Formula & Space group & Functional & Static dielectric constant \\
\hline
BiGa$_{2}$S$_{4}$ & P4/nnc & ML-r2SCANh & 14.3 \\
strontium pyroniobate & Cmcm & ML-r2SCAN & 73 \\
CsW$_{3}$I$_{9}$ & P-31m & ML-r2SCAN+U and PBEsol+U & 7.6 \\
BaScSnSe$_{4}$ & P-1 & ML-r2SCAN & 17.9 \\
Cs$_{3}$RbPd$_{4}$I$_{9}$F$_{3}$ & Amm2 & ML-r2SCAN+U and HSE06 & 6.8 \\
Cs$_{6}$CoCu$_{6}$GeO$_{14}$ & P3m1 & ML-r2SCAN+U, with HSE06's ε∞ & 7.2 \\
Ba(SeCN)Cl & P21/m & ML-r2SCANh & 7.0 \\
BaYCuTe$_{2}$S & Cmcm & ML-r2SCAN and r2SCAN+rVV10 & 15.2 \\
BaMoAsF$_{5}$ & Cm & ML-HSE06 & 9.0 \\
Mg$_{2}$HgSe$_{3}$ & Cc & ML-r2SCAN & 10.1 \\
Sr$_{3}$Sc$_{2}$B$_{2}$O$_{9}$ & C2 & ML-r2SCAN0 & 14.4 \\
LaSc(PO$_{4}$)$_{2}$ & P-3m1 & ML-r2SCAN and HSE06 & 14.8 \\
Ga2AlAsSe3 & Iba2 & ML-r2SCAN and r2SCAN+rVV10 & 10.6 \\
SrSn$_{2}$O$_{5}$ & Pbam & ML-r2SCAN and r2SCAN+rVV10 & 10.8 \\
BaCuCo$_{2}$F$_{8}$ & P-1 & ML-r2SCAN+U and HSE06 & 8.4 \\
In2SnSe5 & P1 & ML-r2SCAN and r2SCAN+rVV10 & 10.7 \\